Li incorporated on the Zn sublattice (Li_Zn) in Sr2ZnS3 (Pnma) was studied in ML-r²SCAN with HSE06 band edges (remark: further charges may be stable), where its charge-state transition level (0/−) under the CBM equals 2.86 eV.
Pt incorporated on the Ga sublattice (Pt_Ga) in stannite-type CuZn2GaS4 was studied in ML-r²SCAN with HSE06 band edges (remark: further charges may be stable), where its charge-state transition level (0/−) under the CBM equals 1.39 eV.
Within ML-HSE, As incorporated on the Sn sublattice (As_Sn) in ZnSnO3 (R-3) (remark: further charges may be stable) is found to have a charge-state transition level (0/−) under the CBM of 0.01 eV.
Within ML-HSE, Nb incorporated on the Hf sublattice (Nb_Hf) in HfS2 (P63/mmc) (remark: further charges may be stable) is found to have a charge-state transition level (0/−) under the CBM of 0.29 eV.
Within ML-r²SCAN with HSE06 band edges, N incorporated on the S sublattice (N_S) in Cu2ZnSiTe3S (Cm) (remark: further charges may be stable) is found to have a charge-state transition level (0/−) under the CBM of 1.09 eV.
Mg on Ga's site in Cu2Ga2Te3S (C2) was studied in ML-r²SCAN+rVV10 with HSE06 band edges (remark: further charges may be stable), where its charge-state transition level (0/−) under the CBM equals 1.44 eV.
Within ML-r²SCAN+rVV10 with HSE06 band edges, Al incorporated on the Ge sublattice (Al_Ge) in GeSe2 (P21/c) (remark: further charges may be stable) is found to have a charge-state transition level (0/−) under the CBM of 1.97 eV.
Within ML-r²SCAN with HSE06 band edges, Al incorporated on the Ge sublattice (Al_Ge) in NaLi3GeO4 (I41/a) (remark: further charges may be stable) is found to have a charge-state transition level (0/−) under the CBM of 4.03 eV.